Surrogate-model predictions

Within ML-estimated r²SCAN+rVV10, Fm-3m Ir2P(111) on P63/mmc Co(10-11) is found to have a work of separation of 3.52 J/m².
Within ML-estimated r²SCAN+rVV10, a CoSi(110) [P213]/ScPdSb(110) [F-43m] stack (remark: this method failed a lab check: work of separation) is found to have a work of separation of 2.82 J/m².
Within ML-estimated r²SCAN+rVV10, Im-3m Mo(110) on Fm-3m Pd(100) is found to have a work of separation of 5.02 J/m².
Within ML-estimated r²SCAN+rVV10, a LaZn(110) [Pm-3m]/Mg2Ge(110) [Fm-3m] stack (remark: this method failed a lab check: work of separation) is found to have a work of separation of 1.66 J/m².
a VNi3(112) [I4/mmm]/TaS2(0001) [P63/mmc] stack was studied in ML-estimated r²SCAN+rVV10, where its work of separation equals 2.25 J/m².
a ScGe2(010) [Cmcm]/TaB2(10-11) [P6/mmm] stack was studied in ML-estimated r²SCAN+rVV10, where its work of separation equals 2.24 J/m².
Within ML-estimated r²SCAN+rVV10, I4/mcm Ni2B(211) on Pnma Ni2Ge(100) is found to have a work of separation of 3.6 J/m².
I4/m Hf5Te4(100) on Pn-3m Cu2O(110) was studied in ML-estimated r²SCAN+rVV10 (remark: this method failed a lab check: work of separation), where its work of separation equals 1.32 J/m².
Within ML-estimated r²SCAN+rVV10, a PaIr3(100) [Pm-3m]/WB(001) [I41/amd] stack is found to have a work of separation of 4.94 J/m².
an AlB2(0001) [P6/mmm]/CaPtO3(110) [Cmcm] stack was studied in ML-estimated r²SCAN+rVV10 (remark: this method failed a lab check: work of separation), where its work of separation equals 5.34 J/m².
Within ML-estimated r²SCAN+rVV10, the YAlO3(100)/Ag(111) interface (remark: this method failed a lab check: a work of adhesion's change between two substrates) is found to have a work of separation of 0.9 J/m².
Within ML-estimated r²SCAN+rVV10, a Ta5B6(010) [Cmmm]/AgScO2(01-12) [R-3m] stack (remark: this method failed a lab check: work of separation) is found to have a work of separation of 2.26 J/m².
a Ta4AlC3(0001) [P63/mmc]/Ag(111) [Fm-3m] stack was studied in ML-estimated r²SCAN+rVV10, where its work of separation equals 3.18 J/m².
Within ML-estimated r²SCAN+rVV10, Fm-3m ThN(100) on R-3m B6O(01-12) (remark: this method failed a lab check: work of separation) is found to have a work of separation of 3.3 J/m².
Within ML-estimated r²SCAN+rVV10, a GaN(0001)A [P63mc]/Be2C(111) [Fm-3m] stack is found to have a work of separation of 2.88 J/m².
a LaNi2(110) [Fd-3m]/V8N(100) [P42/mnm] stack was studied in ML-estimated r²SCAN+rVV10, where its work of separation equals 3.69 J/m².
an YbHg(100) [Pm-3m]/C(100) [Fd-3m] stack was studied in ML-estimated r²SCAN+rVV10 (remark: this method failed a lab check: work of separation), where its work of separation equals 3.43 J/m².
Within ML-estimated r²SCAN+rVV10, Pm-3m ErMg(110) on P21/c LaTaO4(001) (remark: this method failed a lab check: work of separation) is found to have a work of separation of 1.7 J/m².
a Re(10-10) [P63/mmc]/PbTiO3(100) [P4mm] stack was studied in ML-estimated r²SCAN+rVV10 (remark: this method failed a lab check: work of separation), where its work of separation equals 1.95 J/m².
the SnO(001)/Ta(110) interface was studied in ML-estimated r²SCAN+rVV10 (remark: this method failed a lab check: a work of adhesion's change between two substrates), where its work of separation equals 1.62 J/m².
Within ML-estimated r²SCAN+rVV10, Pbcn FeAl3Si2(110) on R-3c AlF3(0001) (remark: this method failed a lab check: work of separation) is found to have a work of separation of 0.91 J/m².
Within ML-estimated r²SCAN+rVV10, an YSi(111) [Cmcm]/Zr5Al3C(10-10) [P63/mcm] stack is found to have a work of separation of 2.49 J/m².
P63cm GdInO3(11-20) on R-3m RbSmO2(0001) was studied in ML-estimated r²SCAN+rVV10, where its work of separation equals 0.45 J/m².
Within ML-estimated r²SCAN+rVV10, a SrHg(100) [Pm-3m]/RuSi(110) [P213] stack (remark: this method failed a lab check: work of separation) is found to have a work of separation of 2.34 J/m².
a SiTe2(10-10) [P-3m1]/LuTaO4(010) [P2/c] stack was studied in ML-estimated r²SCAN+rVV10 (remark: this method failed a lab check: work of separation), where its work of separation equals 0.29 J/m².
a Ba2ZnAs2(110) [Ibam]/TeO2(110) [P41212] stack was studied in ML-estimated r²SCAN+rVV10, where its work of separation equals 1.45 J/m².
Within ML-estimated r²SCAN+rVV10, P42/mnm MoO2(100) on P63mc MoN(11-20) is found to have a work of separation of 2.6 J/m².
Within ML-estimated r²SCAN+rVV10, an OsP2(010) [Pnnm]/CaZnF4(101) [I41/a] stack is found to have a work of separation of 0.94 J/m².
a Co(100) [Fm-3m]/WN(0001) [P-6m2] stack was studied in ML-estimated r²SCAN+rVV10, where its work of separation equals 6.23 J/m².
Within ML-estimated r²SCAN+rVV10, P63/mmc Co(10-11) on Pmmm KAuO2(011) (remark: this method failed a lab check: work of separation) is found to have a work of separation of 1.74 J/m².
P63/mcm Y5Ge3(10-10) on P6/mmm MgB2(10-11) was studied in ML-estimated r²SCAN+rVV10, where its work of separation equals 2.75 J/m².
an AgInS2(110) [I-42d]/ScF3(110) [Pm-3m] stack was studied in ML-estimated r²SCAN+rVV10, where its work of separation equals 0.93 J/m².